Zn2BIr6W3C3 (No. 161) / ML-r2SCAN / volume 12.6 Å³/atom
ordered Mg0.5Zn0.5S (No. 166) / ML-r2SCAN / hole mass (in the ab plane) 1.00 m_e